Zr4TiSnO12 (space group P21), temperature: 300
functional: ML-r2SCAN
Tr(κ_L)/3 of the isotopically pure material at 300 K (BTE, r2SCAN functional): 3.3 W/m·K

CaZrMo₃Au₂O₁₂ (space group No. 88)
functional: ML-r2SCAN
Tr(κ_L)/3 of the isotopically pure material at 300 K (BTE, r2SCAN functional): 1.32 W/m·K